Estimates, from a fitted model

Each compound, then its ML-estimated Debye temperature [kelvins]
Au8V: 156
CaP3 (calcium triphosphide): 366
Tb3B7W: 582
Ca3Mn0.9Ru1.1O7: 481
ErTi6Si4: 523
Eu2Ir1.92Os0.08O7 (space group Fd-3m): 366
CoPtSi: 341
GdC3: 356
Mo5GeB2: 484
Ba2Mg2CuAs2O2: 303
V7S3: 505
Co6LuGe6 (space group P6/mmm): 459
Ge2Ru3Se2: 331
Br7Mn3 (space group #217): 160
LaS3 (space group #63): 280
Tm2InPd2: 214